This document contains no calculations or measurements, only machine-learned estimates of what each named method would give. Some random noise has been added.

The short answer is that the ML-predicted HSE06 neutral-pair binding energy for one Se atom in place of a host O atom paired with an interstitial Au atom at nearest-neighbour distance in GeO2 (P3121) is -0.17 eV.
For reference, the ML-predicted r2SCAN relaxed work of adhesion for the Pt(111)/fluorite-type SrF2(110) interface with F at a coverage of 1/3 ML (remark: not checked against measurements) is 0.4 J/m².
With the ML-predicted HSE06 functional, the pair binding energy for Sn substituting for Ge and Fe at a site normally held by Si on neighbouring sites in SiGe, ordered as zinc blende (the real alloy is random) (remark: all defects neutral) works out to 0.5 eV.
The ML-predicted HSE06 data give the complex binding energy (sum of the two neutral formation energies minus that of the neutral pair) for an interstitial Li atom in the first coordination shell of the Ti_Si substitutional defect in silicon as about 0.9 eV.
For the defect-defect binding energy of the Si-on-Se substitution as a nearest neighbour of the B-on-Mo substitution in monolayer MoSe2 (remark: all defects neutral), ML-predicted HSE06 yields about 1.9 eV.
ML-predicted r2SCAN+rVV10 separation energy per unit area (after relaxation, impurity kept on the side that minimizes the energy) for Au(001)/spinel-type MgGa2O4(001) with 2.9e14 atoms/cm² of F between film and substrate (remark: this method failed a lab check: a work of adhesion's change between two substrates): 0.83 J/m².
The ML-predicted r2SCAN+rVV10 film-substrate work of separation (including relaxation, with the impurity remaining on the surface where it is more stable) for the Ag(111)/ruthenium diboride-type OsB2(210) interface with 1/4 ML of B (remark: this method has passed no lab check, and failed one on pairs that react) is about 2.14 J/m2.
According to ML-predicted r2SCAN, the segregation energy (energy change on moving the dopant from inside the semiconductor to its most stable interface site) for Ta on SiGe(110) with Te substituting for Si at the interface (remark: an idealized interface) equals -2.23 eV.
With ML-predicted r2SCAN+rVV10, the relaxed work of separation (cost per unit area of detaching the film, with the impurity on the more favourable face) for Ir(111) bonded to CaSnO3(001) (orthorhombic perovskite structure) with 5.6 H atoms per square nanometre in between (remark: this method failed a lab check: a work of adhesion's change between two substrates) is 1.3 J/m2.
ML-predicted r2SCAN interfacial work of separation (both surfaces relaxed, impurity retained by the one that binds it more strongly) for the Au(111)/BaWO4(001) (scheelite structure) boundary decorated with 9.5e14 C atoms per square centimetre (remark: not checked against measurements): 0.0 J/m2.
Q: What is the ML-predicted r2SCAN bulk-to-interface transfer energy (dopant energy at the best interface site minus that in the semiconductor) for Zn substituting for Si sitting between the WNi4 (relaxed from COD 1523560) film and the Si(110) surface (remark: an idealized interface)? A: -1.54 eV.
For the Zr interstitial and Be substituting for Si in adjacent positions in the 3C-SiC lattice, the ML-predicted HSE06 neutral binding energy (referenced to the two isolated neutral defects, positive if pairing is favoured) is 7.3 eV.
Next is Ag at a site normally held by Ti and F occupying one O site in adjacent positions in the TiO2 (P42/mnm) lattice, where ML-predicted HSE06 puts the pair binding energy (neutral charge states, negative if unbound) at 3.08 eV.
